Estimates, from a fitted model

# ML-estimated direct gap [eV]
SrBr12 2.4
In1.9Rb0.1HgS4 1.9
GaP0.98Pt0.02 2.3
NiGeN2 2.5
Ca4O3 1.9
Sr0.48Ca2.52Mo2N6 [Imm2] 2.5
Cs2AgBiBr2.3I3.7 2.2
SnS0.92Se0.08 1.3
CaHo2Te4 1.4
Al2P3N7 5.8
SrEuZrN3 1.3
LiBiCl4 [Fd-3m] 4.4
Pb3S2Br2 2.2
GeO0.81Se0.19 2.2
Al6PbS10 3.5
CsCa0.98Tm0.02I1.5F1.5 6.1